Surrogate-model predictions for real and hypothetical materials:

Within ML-r2SCAN+rVV10, AgHg2GaTe4 [I-42m] (at 300 K) is found to have an isotopically pure lattice thermal conductivity of 0.56 W/(m K).

Within ML-r²SCAN, Ca2GeP2 [P-3m1] (at T = 300 K) is found to have an isotopically pure lattice thermal conductivity of 3.00 W/(m K).

AlAgSiS4 [I-4] (at T = 300 K) was studied in ML-r2SCAN+rVV10, where its isotopically pure lattice thermal conductivity equals 2.52 W/(m K).

CdMg2S3 [Amm2] (at T = 300 K) was studied in ML-r²SCAN, where its isotopically pure lattice thermal conductivity equals 9.3 W/(m K).

SnPo14GeO32 [I-4m2] (temperature: 300) was studied in ML-r²SCAN, where its mean lattice thermal conductivity with one isotope of each element at 300 K by the Boltzmann equation in r2SCAN equals 1.17 W/(m K).

C10H11NTe [P-1] was studied in ML-r2SCAN+rVV10, where its mean lattice thermal conductivity with one isotope of each element at 300 K by the Boltzmann equation in r2SCAN equals 1.48 W/(m K).

Zn17MgTe2Se16 [P1] (at T = 300 K) was studied in ML-r²SCAN, where its isotopically pure lattice thermal conductivity equals 11.4 W/(m K).

CeOI2 [P63/mmc] was studied in ML-r2SCAN+rVV10, where its mean lattice thermal conductivity with one isotope of each element at 300 K by the Boltzmann equation in r2SCAN equals 3.4 W/(m K).

Within ML-r2SCAN+rVV10, MnZn3Se4 [P-43m] (at T = 300 K) is found to have an isotopically pure lattice thermal conductivity of 12.9 W/(m K).

Within ML-r²SCAN, Sn3HfO8 [Immm] is found to have a mean lattice thermal conductivity with one isotope of each element at 300 K by the Boltzmann equation in r2SCAN of 29.5 W/(m K).

Within ML-r²SCAN, BaSbO3 [P42/m] (temperature: 300) is found to have a mean lattice thermal conductivity with one isotope of each element at 300 K by the Boltzmann equation in r2SCAN of 1.57 W/(m K).

Within ML-r2SCAN+U, RbTi6Mn3FeO20 [Cc] (at 300 K) is found to have an isotopically pure lattice thermal conductivity of 4.8 W/(m K).

Bi2Sb3As3O12 [Pc] (at T = 300 K) was studied in ML-r²SCAN, where its isotopically pure lattice thermal conductivity equals 0.95 W/(m K).

Sn7Be8HfAs16 [I-4] was studied in ML-r2SCAN+rVV10, where its mean lattice thermal conductivity with one isotope of each element at 300 K by the Boltzmann equation in r2SCAN equals 17.8 W/(m K).

Within ML-r²SCAN, Cd2Be3CaTe6 [P4bm] (at T = 300 K) is found to have an isotopically pure lattice thermal conductivity of 2.16 W/(m K).

Within ML-r2SCAN+U, VNi2AsO6 [R3] (at T = 300 K) is found to have an isotopically pure lattice thermal conductivity of 10.3 W/(m K).